Machine-learning estimates, not calculations

formula; theory; remark; work of separation [J/m2]
InBO3(10-14) with an Al2Ge2O7(11-1) overlayer; estimated r2SCAN+rVV10; -; 0.7
Au(110) with a LaMg2(110) overlayer; estimated r2SCAN+rVV10; -; 3.2
BiOBr(001) with a δ-NbN(100) overlayer; estimated r2SCAN+rVV10; this method failed a lab check: work of separation; 0.6
Ir3Si4(100) with a ZrSi2(001) overlayer; estimated r2SCAN+rVV10; -; 2.9
P-6m2 NbN(10-10) on C2/m As2Te3(100); estimated r2SCAN+rVV10; this method failed a lab check: work of separation; 0.3
GaS(0001) with a ScPt3(111) overlayer; estimated r2SCAN+rVV10; this method failed a lab check: work of separation; 0.8
Pnnm CrB4(100) on P42/mnm RuO2(101); estimated r2SCAN+rVV10; -; 3.5
Pm-3m HoRh(110) on P6/mmm YB2(10-10); estimated r2SCAN+rVV10; -; 3.8
Li3Sb(110) with a CoSi2(110) overlayer; estimated r2SCAN+rVV10; this method failed a lab check: work of separation; 1.6
ZnCN2(110) with a NiSi(011) overlayer; estimated r2SCAN+rVV10; this method failed a lab check: work of separation; 1.1
Bi2O2Se(103) with a RbLuS2(10-14) overlayer; estimated r2SCAN+rVV10; -; 0.9
IrSi(101) with a Cr2AlC(10-10) overlayer; estimated r2SCAN+rVV10; -; 2.5
DyH2(111) with a HfIr3(111) overlayer; estimated r2SCAN+rVV10; -; 3
HfN(100) with a Mg(0001) overlayer; estimated r2SCAN+rVV10; -; 1.3
Bi4Te3(10-11) with a Cu(111) overlayer; estimated r2SCAN+rVV10; this method failed a lab check: work of separation; 1.6
NbB2(0001) with a Cu3Au(100) overlayer; estimated r2SCAN+rVV10; -; 4.5
Fe(110) on NaF(110) (rock salt structure); estimated r2SCAN+rVV10; this method failed a lab check: a work of adhesion's change between two substrates; 0.8
Al4CO4(110) with a Fe(111) overlayer; estimated r2SCAN+rVV10; this method failed a lab check: work of separation; 1.3
Sn(100) on YAlO3(010) (orthorhombic perovskite structure); estimated r2SCAN+rVV10; this method failed a lab check: a work of adhesion's change between two substrates; 1.3
P63/mmc Pt2Si3(0001) on Im-3m V(110); estimated r2SCAN+rVV10; -; 4.2
I4/mcm CoSn2(110) on Fd-3m HfW2(110); estimated r2SCAN+rVV10; -; 4.1
Pnma Ni2Ge(100) on Pm-3m Sr3BiN(100); estimated r2SCAN+rVV10; this method failed a lab check: work of separation; 1.5
KCl(100) with a Ca4As2O(001) overlayer; estimated r2SCAN+rVV10; -; 0.7
hexagonal ZnS(10-10) [4H polytype] with a Tm2O2S(0001) overlayer; estimated r2SCAN+rVV10; -; 0.8